# Values estimated by a neural network for known or invented materials (not simulated directly)

ML-DFT (r2SCAN) gives cherepanovite (rhodium monoarsenide) a shear elastic modulus of 64 GPa.
ML-DFT (r2SCAN) gives Au2TlAl6 (space group Immm) a shear elastic modulus of 35.5 GPa.
ML-DFT (PBEsol) predicts that LiRu₃O₆ (space group Cmmm, orthorhombic) has a shear elastic modulus of 82 GPa.
ML-DFT (r2SCAN) predicts that Ni3Cu2Ga5 (space group P4/mmm) has a shear elastic modulus of 45.5 GPa.
ML-DFT (r2SCAN) gives Ti₄CBi₂N (space group P3̄m1, trigonal) a shear elastic modulus of 50 GPa.
ML-DFT-LDA gives Zr₂SnN (space group P6₃/mmc, hexagonal) a shear elastic modulus of 81 GPa.
ML-DFT (r2SCAN) gives LaMg3Ni8 (space group R3m) a shear elastic modulus of 54 GPa.
ML-DFT (r2SCAN) gives Y₆Lu₂Al₃H₉ (space group Cmcm, orthorhombic) a shear elastic modulus of 45.6 GPa.